{"compound": "tetragonal CaHCl(001) with a hexagonal TiSe(10-10) overlayer", "method": "ML-r²SCAN+rVV10 with HSE06 band edges", "remark": "this method failed a lab check", "Schottky barrier Φn [eV]": 1.70}
{"compound": "monoclinic Y2SiO5(11-1) with a bcc Ta(110) overlayer", "method": "ML-r²SCAN+rVV10 with HSE06 band edges", "remark": "this method failed a lab check", "Schottky barrier Φn [eV]": 1.79}
{"compound": "tetragonal BaHfN2(001) with a hexagonal Ru(0001) overlayer", "method": "ML-r²SCAN+rVV10 with HSE06 band edges", "remark": "this method failed a lab check", "Schottky barrier Φn [eV]": 1.27}
{"compound": "P-6m2 TaN(10-10) on I-42d ZnSnAs2(101)", "method": "ML-r²SCAN+rVV10 with HSE06 band edges", "remark": "this method failed a lab check", "Schottky barrier Φn [eV]": 0.41}